Neural-network predictions for possibly hypothetical materials.

Q: What does ML-r²SCAN give for rhombohedral NaZrS$_{2}$ [R$\bar{3}$m] (remark: probably metallic, and in good metals electrons carry most of the heat)?
A: The κ$_{L}$,min is 0.9 W/(m K).